Machine-learning estimates for materials that may not exist (not calculations)

| formula | space group | case | theory | remark | result |
|---|---|---|---|---|---|
| rhombohedral Ta2NiBe3 | R-3m, #166 | - | ML-r2SCAN meta-GGA | - | intraband plasma frequency 4.05 eV |
| melilite-type Pr2Be2GeO7(201) slab | - | - | ML-r2SCAN meta-GGA | - | E_surf 1.25 J/m^2 |
| Mg3Zr on amorphous Al2O3 | - | - | ML-r2SCAN meta-GGA | a learned potential made the glass; this method failed a lab check | Φm,eff 3.39 eV |
| cubic CaAgSb | F-43m, #216 | - | ML-HSE06 hybrid DFT | - | predicted VBM–CBM gap 0.60 eV |
| Pt | Fm-3m | dilute Ir solute | ML-r2SCAN meta-GGA | - | solution energy relative to the elemental solute 0.07 eV |
| cubic Y6Ru23Si | Fm-3m, #225 | - | ML-r2SCAN meta-GGA | - | intraband plasma frequency 3.11 eV |
| amorphous aluminum strontium hafnium oxide (Sr/(Al+Sr+Hf) = 0.36, Hf/(Al+Sr+Hf) = 0.15) | - | - | ML-r2SCAN+rVV10 | a learned potential made the glass | elastic modulus 89 GPa |
| K0.5Na0.5Nb0.5Sb0.5O3/CaSnO3 on KTaO3(001) | - | - | an ML model of a dielectric-dependent hybrid with spin–orbit coupling | this method failed a lab check | valence band offset ΔEv (positive if lower in CaSnO3) 0.38 eV |
| rhombohedral MoS2 (0001)/orthorhombic CsS (011) interface | - | - | ML-r2SCAN+rVV10 with HSE06 band edges | - | valence band offset ΔEv (positive if lower in CsS) -0.58 eV |
| cubic Mg8O | Fm-3m, #225 | - | ML-r2SCAN meta-GGA | - | bulk modulus K 47.1 GPa |
| HgMn5Cl12 | C2/m | - | ML-r2SCAN+U+rVV10 | - | me* 1.41 m₀ |
| amorphous Ge–Sb–Te (17 at.% Ge, 9 at.% Sb and 74 at.% Te) | - | - | ML-r2SCAN with HSE06's shift | a learned potential made the glass; this method failed a lab check | predicted Tauc optical gap 0.55 eV |